Estimates, from a fitted model

# ML-estimated band gap energy [eV]; ML-estimated compression modulus [GPa]; ML-estimated volume per atom [Å³]
KBa2Nb3O10, 3.28 96 14.77
Cr₀.₅Sb₁.₅Te₂Se, 0.22 41.9 28.3
CsGa0.4Al0.6Se3, 2.19 16.1 32.4
orthorhombic CsPbBr₀.₅Cl₂.₅ (Pnma), 2.82 18.8 34.9
Fe(NbO3)3, 2.06 175 11.79
Tb4GaSbTe1.89S7.11, 1.58 60 23.9
HfZn2Ga4Se9S, 2.31 43.3 24.3
hexagonal Cl₃Nd₃O₆Te (P6₃/m), 3.74 95 16.51
Ga0.96Hg0.1Sb0.9Te0.04, 0.61 56 28.3
As₄In₂Sr₃, 0.81 46.3 28.3
cubic ZnS₀.₈₂Se₀.₁₈ (F4̄3m), 3.30 75 20.2
IMnS₃, 1.98 20.2 25.8
Tl₀.₉Rb₀.₁SnI₃, 1.96 15.6 40.0
Cs3Sb1.1Tb0.9F9, 5.22 26.1 20.6
SrBiTe3, 0.32 33.4 34.5
EuScCuO3, 2.21 115 13.51